ML-r2SCAN+rVV10 predicts that KMgF3(100) grown on TiO2(100) (P4_2/mnm) (remark: this method failed a lab check) has a work of separation of 0.66 J m⁻².
ML-r2SCAN+rVV10 predicts that Fe3Al(110) grown on MgO(100) (remark: this method failed a lab check) has a work of separation of 0.82 J m⁻².
ML-r2SCAN+rVV10 gives P41212 Ti5Si4(101) on P21/c As2Te3(010) (remark: this method failed a lab check) a work of separation of 1.81 J m⁻².
ML-r2SCAN+rVV10 gives R-3m Bi2Se3(0001) on F-43m InP(111)A, fit 3 (remark: this method failed a lab check) a work of separation of 0.45 J m⁻².
ML-r2SCAN+rVV10 predicts that MgAu(110) grown on PtSb(10-10) (remark: this method failed a lab check) has a work of separation of 1.52 J m⁻².
ML-r2SCAN+rVV10 gives I-42m Cu2ZnGeSe4(001) on P-4m2 InGaP2(112) [zincblende (110)] (remark: this method failed a lab check) a work of separation of 0.61 J m⁻².
ML-r2SCAN+rVV10 predicts that BaCO3(001) grown on B2 TbCd(100) (remark: this method failed a lab check) has a work of separation of 1.18 J m⁻².
ML-r2SCAN+rVV10 gives FeNi3(100) grown on Ca3V2O8(100), lattice match 2 (remark: this method failed a lab check) a work of separation of 1.30 J m⁻².
ML-r2SCAN+rVV10 predicts that P63mc AlN(10-10) on Fm-3m NaBr(100) (remark: this method failed a lab check) has a work of separation of 0.61 J m⁻².
ML-r2SCAN+rVV10 gives Im-3m Ta(110) on Pnma YCrO3(100) (remark: this method failed a lab check) a work of separation of 2.83 J m⁻².
ML-r2SCAN+rVV10 predicts that rhombohedral InSe(0001) grown on AlN(10-10) (remark: this method failed a lab check) has a work of separation of 0.43 J m⁻².
ML-r2SCAN+rVV10 predicts that hexagonal GaN(10-10) grown on VH2(111), lattice match 3 (remark: this method failed a lab check) has a work of separation of 1.69 J m⁻².
ML-r2SCAN+rVV10 gives Ni3S2(01-12) grown on TiTc(110) (remark: this method failed a lab check) a work of separation of 3.71 J m⁻².
ML-r2SCAN+rVV10 predicts that rhombohedral Al2O3(01-12) grown on InGaO3(11-20) (remark: this method failed a lab check) has a work of separation of 1.68 J m⁻².
ML-r2SCAN+rVV10 predicts that Ni3N(0001) grown on AgYTe2(100) (remark: this method failed a lab check) has a work of separation of 1.99 J m⁻².
ML-r2SCAN+rVV10 predicts that YPtSb(110) grown on KTaO3(110) (remark: this method failed a lab check) has a work of separation of 1.28 J m⁻².
ML-r2SCAN+rVV10 predicts that Fm-3m Al(110) on Pnma NiSi(111) (remark: this method failed a lab check) has a work of separation of 2.95 J m⁻².
ML-r2SCAN+rVV10 predicts that Bi12GeO20(110) grown on LiCoO2(10-14) (remark: this method failed a lab check) has a work of separation of 0.98 J m⁻².
ML-r2SCAN+rVV10 gives cubic CdSe(111)A grown on CaCd2P2(0001) (remark: this method failed a lab check) a work of separation of 0.83 J m⁻².
ML-r2SCAN+rVV10 predicts that Fm-3m KF(100) on P-4m2 Si3Ge(112) [diamond structure (110)] (remark: this method failed a lab check) has a work of separation of 0.40 J m⁻².
ML-r2SCAN+rVV10 predicts that BiOCl(001) grown on YSi(010) (remark: this method failed a lab check) has a work of separation of 0.96 J m⁻².
ML-r2SCAN+rVV10 gives Sr3GeO(100) grown on Ag2MoO4(111) (remark: this method failed a lab check) a work of separation of 2.24 J m⁻².
ML-r2SCAN+rVV10 gives TmMg(111) grown on AlPO4(0001) (remark: this method failed a lab check) a work of separation of 3.03 J m⁻².
ML-r2SCAN+rVV10 gives ScS(100) grown on Cu(111), lattice match 2 (remark: this method failed a lab check) a work of separation of 1.62 J m⁻².
ML-r2SCAN+rVV10 gives Fm-3m Rb2Se(110) on I41/a CaMoO4(001), fit 3 (remark: this method failed a lab check) a work of separation of 0.46 J m⁻².
ML-r2SCAN+rVV10 gives BaMg2P2(10-11) grown on PdF4(100) (remark: this method failed a lab check) a work of separation of 3.50 J m⁻².
ML-r2SCAN+rVV10 gives I41/amd YSi2(103) on R-3m KTbS2(10-14), fit 3 (remark: this method failed a lab check) a work of separation of 0.63 J m⁻².
ML-r2SCAN+rVV10 gives AuSn(0001) grown on FeNi3(110) (remark: this method failed a lab check) a work of separation of 3.20 J m⁻².
ML-r2SCAN+rVV10 gives Fm-3m NdSe(100) on P63/mmc Zr(10-10), fit 2 (remark: this method failed a lab check) a work of separation of 1.84 J m⁻².
ML-r2SCAN+rVV10 gives HoS(100) grown on TiW(100) [bcc (100)] (remark: this method failed a lab check) a work of separation of 2.03 J m⁻².
ML-r2SCAN+rVV10 gives Nb(111) grown on CdTe(110) (remark: this method failed a lab check) a work of separation of 1.98 J m⁻².
ML-r2SCAN+rVV10 predicts that TiSi(110) grown on Pb3O4(100) (remark: this method failed a lab check) has a work of separation of 2.72 J m⁻².